crystal; space group; system; method; remark; result
Sc6TiHf2; Fmmm; -; ML-r2SCAN meta-GGA; -; Drude plasma frequency 2.5 eV
Cs3P7; R3; -; ML-r2SCAN meta-GGA; without LO-TO splitting; maximum zone-center phonon frequency (no LO-TO splitting) 521 cm⁻¹
La9Al4Ga8Ge6; C2/m; -; ML-r2SCAN meta-GGA; -; modulus of rigidity 48 GPa
GdNaO4; P-1; gadolinium-on-sodium antisite defect (Gd_Na); ML-r2SCAN with HSE06 band edges; further charges may be stable; donor level (+/0) above Ev 3.2 eV
ordered Ra6Ta1.5Nb0.5ZnO12; C2/c; -; ML-r2SCAN meta-GGA; -; conduction-band effective mass 1.0 m_e
NbSc7Te7O23F8; P1; -; ML-r2SCAN meta-GGA; -; conduction-band effective mass 5 m_e
Na2ZnPtPb3Cl14; C2; -; ML-r2SCAN+rVV10; -; conduction-band effective mass 2.6 m_e
AlBeLa3O7; Cc; -; ML-r2SCAN+U; -; valence-band hole effective mass 4 m_e
MnCs3O3; C2/m; oxygen interstitial (O_i); ML-r2SCAN+rVV10 with HSE06 band edges; further charges may be stable; donor level (+/0) above Ev 0.4 eV
Rh3Ir4Co7Nb2; P4/mmm; -; ML-r2SCAN meta-GGA; -; Drude plasma frequency 3.8 eV
NbAgRb2S4; Fddd; nitrogen on the sulfur site (N_S); ML-r2SCAN+rVV10 with HSE06 band edges; further charges may be stable; acceptor level (0/-) above Ev 1.1 eV
Tl3MgCl5; I4/mcm; -; ML-r2SCAN+rVV10; -; valence-band hole effective mass 1.3 m_e